Estimates, from a fitted model

Each compound, then its ML-estimated lattice constant c [nm]
Sb2Te2.83S0.17 (space group R-3m, No. 166) 3.86
K3ScBr6 (space group P-31c, No. 163) 1.25
Sr3Cu8Ge4 (space group P63mc, No. 186) 0.98
NiGa2Te4 (space group P-3m1, No. 164) 1.40